Surrogate-model predictions for known or invented materials (not calculations)

Calculations on the BaF₂(111) (fluorite type)/Mg(0001) interface with ML-r2SCAN+rVV10 with HSE06 band edges yield a barrier height Φ_Bn of 2.1 eV.
With ML-r²SCAN, we obtain for the (110) HgZnGe₂P₄ surface (I4̄) an ionization potential of 5.5 eV.
Calculations on the KYS₂(101̄4) (R3̄m)/GaAs(100) (F4̄3m) interface, coincidence cell 2 with ML-r2SCAN+rVV10 with HSE06 band edges yield a valence band offset of KYS₂ with respect to GaAs of -2.0 eV.
Calculations on the PbHf₀.₅Ti₀.₅O₃/K₀.₅Na₀.₅SbO₃ heterojunction on PbTiO₃(001) with an ML model of a dielectric-dependent hybrid + SOC (remark: this method failed a lab check) yield a valence band offset of PbHf₀.₅Ti₀.₅O₃ with respect to K₀.₅Na₀.₅SbO₃ of 1.5 eV.
Calculations on Ta on the Ag site in Ag₃TaSe₂S₂ (Cmm2) with ML-r2SCAN+rVV10 with HSE06 band edges (remark: further charges may be stable) yield a charge-state transition level (1+/0) referenced to the VBM of 0.8 eV.
With ML-r²SCAN, we obtain for the (110) IrGa surface (P2₁3) a vacuum work function of 4.9 eV.
Calculations on Al₂O₃ covered by crystalline Cd₃Ti, interfacial oxygen 2 nm⁻² with ML-r²SCAN (remark: a learned potential made the glass; this method failed a lab check) yield an effective work function (EWF) of 4.1 eV.
Calculations on Fr₅InTe₄ (P4̄2m) with ML-r2SCAN+rVV10 yield an effective mass of holes of 2.2 m_e.
With ML-r²SCAN, we obtain for Zn₂Al₂O₅ (P2₁) (remark: without LO-TO splitting) a highest-frequency Γ mode without LO–TO splitting of 826 cm⁻¹.
Calculations on the Li impurity in Pd at T = 650 K with ML-r²SCAN yield a grain boundary segregation free energy of 0.0 eV.
Calculations on Rb₂PbO₃ (Cmc2₁) with ML-r2SCAN+rVV10 yield a G-modulus of 17 GPa.
With ML-r2SCAN+rVV10, we obtain for YBiS₃ (C2/m) a G-modulus of 21 GPa.
Calculations on Nb₆Fe₁₆Ga₇Ge (Fm3̄m) with ML-r²SCAN yield a G-modulus of 80 GPa.
Calculations on amorphous La52In11Se37 with ML-r2SCAN+rVV10 (remark: a learned potential made the glass) yield a density (d) of 6.2 g cm⁻³.
With ML-r2SCAN+rVV10 with HSE06 band edges, we obtain for the TiN(100)/single-layer α-In₂Se₃ (tetrahedral In down) contact (remark: this method failed a lab check) a barrier height Φ_Bn of -0.1 eV.
With ML-r2SCAN with HSE06's shift, we obtain for a-Zr-Al-Ta-O (cation ratio Zr:Al:Ta = 49:43:8) (remark: a learned potential made the glass; this method failed a lab check) a predicted band gap energy by the Tauc method of 5.2 eV.